Estimates for ideal, clean interfaces

{"formula": "nickel monoboride (010)/lanthanum monoselenide (100) junction", "xc": "ML-predicted r2SCAN+rVV10", "work of separation [J/m²]": 1.89}
{"formula": "Pd(001) on Ti2N(110) (anti-rutile structure)", "xc": "ML-predicted r2SCAN+rVV10", "remark": "this method has passed no lab check, and failed one on pairs that react", "work of separation [J/m²]": 4.49}
{"formula": "SrGa2Te4 (010)/osmium diantimonide (010) junction", "xc": "ML-predicted r2SCAN+rVV10", "work of separation [J/m²]": 0.44}
{"formula": "P41212 Ti5Si4(101) on P213 RuGe(100)", "xc": "ML-predicted r2SCAN+rVV10", "remark": "this method failed a lab check: work of separation", "work of separation [J/m²]": 3.55}